{"formula": "CBiCuSi", "sg": "R3m", "xc": "ML-r2SCAN+rVV10", "L*": 74.0}
{"formula": "YTa2Ga4", "sg": "I4/mmm", "xc": "ML-r2SCAN", "Fermi-level density of states [per eV per atom]": 0.374}
{"formula": "Na2Ca3Nb2O9", "sg": "R32", "xc": "ML-r2SCAN", "maximum longitudinal piezoelectric strain coefficient [pC/N]": 2.8}
{"formula": "Y6Sc2Si2Te7As", "sg": "P-4", "xc": "ML-r2SCAN+rVV10", "absorptive part ε_2 of the complex permittivity for 633 nm light": 7.9}
{"formula": "In2BiSe", "sg": "P-4m2", "xc": "ML-r2SCAN+rVV10", "cohesive energy with SOC [eV per atom]": 2.58}
{"formula": "monoclinic TaSb2(20-1) on top of zinc-blende ZnTe(110)", "xc": "ML-r2SCAN+rVV10", "shortest nearest-neighbour distance across the interface [angstrom]": 2.72}
{"formula": "InCr3(BO3)4", "sg": "R32", "xc": "ML-r2SCAN+U and HSE06", "total IR intensity [km/mol]": 19157}
{"formula": "Sb2O2(CaO4)", "sg": "P21212", "xc": "ML-r2SCAN+rVV10 shifted to the HSE06 gap", "refractive index n in the crystallographic c direction at λ = 589 nm": 1.90}
{"formula": "Sr7Bi4Sb2Pt2", "sg": "Pnma", "case": "at 300 kelvin", "xc": "ML-r2SCAN+rVV10", "median relaxation time τ of the heat carriers [ps]": 13.2}
{"formula": "La2AgZn4Ga3", "sg": "P-4m2", "xc": "ML-r2SCAN", "−ε_1/ε_2 at 633 nm": 0.09}
{"formula": "Ca2Pd3AuMg4", "sg": "Pnma", "xc": "ML-r2SCAN", "R(450 nm) [%]": 60.0}
{"formula": "CuPd5Te8", "sg": "F-43m", "xc": "ML-r2SCAN", "estimated fundamental gap including spin–orbit effects [eV]": 0.00}
{"formula": "Mg8Sc4Al3In9", "sg": "P63/mmc", "xc": "ML-r2SCAN", "ε″ (interband, 0.75 eV)": 70}
{"formula": "Sc7W3O20", "sg": "P2/c", "case": "at 300 K", "xc": "ML-r2SCAN+U", "κ_lat (c axis) [W m⁻¹ K⁻¹]": 4.0}
{"formula": "Mg2AgGa7", "sg": "P-4m2", "xc": "ML-r2SCAN", "mean atomic volume [Å^3/atom]": 18.7}
{"formula": "Co2NiPt", "sg": "I-4m2", "xc": "ML-r2SCAN", "lowest bare plasma energy over all polarisations [eV]": 6.12}